* Fe3Y7O13Br (R3c), at 300 K: ML-r2SCAN+U κph 2.47 W/m·K
* Sr5Nd2PdPt2S5O6 (P21/m, No. 11), at 300 K: ML-r²SCAN κph 2.31 W/m·K
* Ca2Tm3As3TeS (C2/c, No. 15), at 300 K: ML-r²SCAN κph 5.5 W/m·K
* Sr5AgGe2AsSe7S4 (P-4), at 300 K: ML-r2SCAN+rVV10 κph 0.56 W/m·K
* Mg2HgZn2S5 (I-4m2, No. 119), at 300 K: ML-r²SCAN κph 3.7 W/m·K
* Eu7Cl2F12 (P-6, No. 174), at 300 K: ML-r²SCAN κph 1.33 W/m·K
* Na2ZrTeO6 (R3), at 300 K: ML-r²SCAN κph 4.7 W/m·K
* LaNiInRuO6 (P42, No. 77), at 300 K: ML-r2SCAN+U κph 4.0 W/m·K
* CsNa2CuS2 (I4/mmm), at 300 K: ML-r2SCAN+rVV10 κph 1.88 W/m·K
* Ba2GaAsO6 (P-1, No. 2), at 300 K: ML-r²SCAN κph 2.90 W/m·K
* Ag2ZnGeSe4 (I-4, No. 82), at 300 K: ML-r²SCAN κph 0.51 W/m·K
* Mg2CuSbTe4 (I-4), at 300 K: ML-r2SCAN+rVV10 κph 2.05 W/m·K
* gold(III) sulfide (P21/c, No. 14), at 300 K: ML-r²SCAN κph 6.7 W/m·K
* octalithium stannate (R-3, No. 148), at 300 K: ML-r²SCAN κph 5.0 W/m·K
* BaCa5O6 (C2/m), at 300 K: ML-r²SCAN κph 3.7 W/m·K
* BaCd3Bi2Te7 (Cc, No. 9), at 300 K: ML-r2SCAN+rVV10 κph 0.43 W/m·K
* HgAu3I3 (C2/m, No. 12), at 300 K: ML-r2SCAN+rVV10 κph 0.37 W/m·K
* Sr5CaSe6 (C2/m, No. 12), at 300 K: ML-r2SCAN+rVV10 κph 8.8 W/m·K
* yttrium orthoferrite (Pnma, No. 62), at 300 K: ML-r2SCAN+U κph 6.0 W/m·K
* Li2ZrSc2Ge2Se10 (Pmmm, No. 47), at 300 K: ML-r2SCAN+rVV10 κph 2.20 W/m·K
* Mn6Fe6Bi3O22 (R3), at 300 K: ML-r2SCAN+U κph 2.71 W/m·K
* ZnAl2SnSb4 (I-42m, No. 121), at 300 K: ML-r2SCAN+rVV10 κph 20.9 W/m·K
* Tm2Ti2O7 (Fd-3m), at 300 K: ML-r2SCAN+U κph 1.67 W/m·K
* Ca16PtS15 (Im-3m, No. 229), at 300 K: ML-r²SCAN κph 7.1 W/m·K
* ZnAl4As4Te (R3m, No. 160), at 300 K: ML-r²SCAN κph 22.7 W/m·K
* Ca2MnS3 (Pnma, No. 62), at 300 K: ML-r2SCAN+rVV10 κph 2.20 W/m·K
* LuSc3O6 (R-3), at 300 K: ML-r2SCAN+U κph 9.5 W/m·K
* Ba2CdTe3 (Pnma, No. 62), at 300 K: ML-r2SCAN+rVV10 κph 1.02 W/m·K
* Mg4BAsSe4 (P63mc, No. 186), at 300 K: ML-r²SCAN κph 6.8 W/m·K
* Ba2Cu(BO3)2 (P21/c), at 300 K: ML-r²SCAN κph 2.60 W/m·K
* LaY3S6 (I-4m2, No. 119), at 300 K: ML-r²SCAN κph 3.30 W/m·K
* Ba6TeSe5 (C2/m), at 300 K: ML-r2SCAN+rVV10 κph 4.8 W/m·K